compound & space group & system & theory & remark & result \\
\hline
BaSc2Te4 & Cmc21 & (100) surface & ML-r2SCAN meta-GGA & - & valence band maximum below the vacuum level 4.9 eV \\
amorphous SiO2/HfO2 interface modified by an oxide layer of 75 at.% Pb and 25 at.% Th on a cation basis & - & - & ML-r2SCAN meta-GGA & a learned potential made the glass; this method failed a lab check; the HfO2 is largely crystalline & ΔVt -0.74 V \\
Au(111)/SrF2(111) & - & - & ML-r2SCAN+rVV10 & this method failed a lab check & ideal work of separation 0.5 J/m^2 \\
Sr3GeO5 & P4/ncc & interstitial H, in the growth that favours it most & ML-r2SCAN with HSE06 band edges & further charges may be stable & formation energy with the Fermi level at midgap 0.5 eV \\
CaZr2P2PbS12 & Pbcn, orthorhombic & (Ca_P + P_Ca) defect complex, charge: 0 & ML-r2SCAN meta-GGA & - & site-exchange energy for two neighboring atoms 2.8 eV \\
LaScO3/La0.5Bi0.5LuO3 on PbHf0.25Ti0.75O3(001) & - & - & an ML model of a dielectric-dependent hybrid+SOC & this method failed a lab check & valence band offset (LaScO3 relative to La0.5Bi0.5LuO3) -1.0 eV \\
lithium orthotantalate (Li3TaO4) & C2/m, monoclinic & (021) surface & ML-DFT (PBEsol) & - & E_surf 0.8 J/m^2 \\
CaZnC4(001) surface & I4/mmm, tetragonal & - & ML-r2SCAN meta-GGA & - & WF 3.6 eV \\
CuMnAsS4 & Imma, orthorhombic & - & ML-r2SCAN meta-GGA & without LO-TO splitting & highest phonon wavenumber at q = 0 (without LO–TO splitting) 353 cm⁻¹ \\
a-In14Si10Te61Se15 & - & - & an ML model of a learned potential & - & ρ 5.1 g/cc \\
cesium monoantimonide (CsSb) & P212121, orthorhombic & (011) surface & ML-r2SCAN meta-GGA & - & E_surf 0.1 J/m^2 \\
Cs2MnSnSe4 & Fddd, orthorhombic & neutral selenium vacancy defect, Se-rich & ML-r2SCAN meta-GGA & - & formation enthalpy 1.8 eV \\
monolayer SnS on Rh(111) & - & - & ML-r2SCAN+rVV10 with HSE06 band edges & this method failed a lab check & n-type Schottky barrier 0.8 eV \\
InxGa1−xAs (x = 0.4375)/In0.875Al0.125As0.875P0.125 interface, coherently strained to (001)-oriented In0.28Al0.72As & - & - & ML-HSE06+SOC & this method failed a lab check & conduction band offset (In0.875Al0.125As0.875P0.125 relative to In0.4375Ga0.5625As) 0.0 eV \\
HgxCd1−xS (x = 0.5)/InxAl1−xAs (x = 0.625) interface, coherently strained to (001)-oriented GaAs & - & - & ML-HSE06+SOC & this method failed a lab check & conduction band offset (In0.625Al0.375As relative to Hg0.5Cd0.5S) 1.0 eV \\
Pt5Al3 & R3m & neutral Pt vacancy, Pt-rich & ML-r2SCAN meta-GGA & - & formation enthalpy 0.8 eV \\